Estimates, from a fitted model

ML-estimated band gap [electron-volts]:
orthorhombic Cu₀.₀₁Sb₀.₂Bi₁.₈Se₂S (Pnma, No. 62): 0.78
As₃GeLi₂Rb₃: 1.08
Sb₄H₂WO₁₀: 3.02
K3Sc0.85In0.15V2O8: 3.39
Sn5V3O12F: 2.10
SrSiAs2 (P21/c): 1.43
Sr₃HgGe₃S₉Cl₂: 2.88
Na₂ZnGe₁.₉₈Si₀.₀₂S₆: 3.03
Cs7In3SiTe6Se4: 2.06
Ca₁₅Hf₃Ga₃N₁₇: 2.40
Li₄.₄₄Cr₀.₅₆TeO₆: 2.73
SrZnSnS₄: 2.86
Al₀.₄₃Ga₀.₅₇As: 1.97
orthorhombic Na₂NdCuS₄ (Fddd, No. 70): 1.76
K5Sb0.96As0.04S4: 2.51
Cu₀.₂₂Gd₁.₈Sm₀.₂Te₃: 0.72
Mg0.92Ga1.98V0.02O4: 5.15
Li₀.₀₇₉₂Rb₀.₀₀₀₈Zn₁.₀₁O₂: 4.00
Mg₀.₂₄Zn₀.₇₆O: 3.79
tetragonal Br₃.₄₅Cl₁.₅₅CsPb₂ (I4/mcm, No. 140): 3.81
Na₀.₅GePb₁.₇₅S₀.₈O₃.₂: 2.83
I₆LaNa₃: 3.96
Ge₀.₄₆TePb₀.₅₄: 0.49
CsYZnS3: 3.32
BaMg2As2: 1.55
ZrTeO: 1.23
LiCdTlS2: 2.22
Sr0.15LuFe0.85O3: 2.14
Ba₂Hf₀.₅Sn₀.₅Te₄: 0.67
MgTe₂Br₁₀: 2.59
NaAs₂H₅O₈: 5.33
YN₂: 1.32